Calculated results with some random noise added

At the approximate hybrid DFT (HSE06) level, interstitial argon (Ar_i) diffusion in silicon (neutral) shows a three-dimensional migration energy of 1.44 eV. According to approximate hybrid DFT (HSE06), boron-vacancy-assisted migration of boron-site yttrium in boron arsenide [F-43m, No. 216] (zinc-blende, -3 charge state) (remark: In r2SCAN the search met a form with two or more host atoms on other elements' sites, 1.8 eV under the path's top) has a three-dimensional migration energy of 4.02 eV.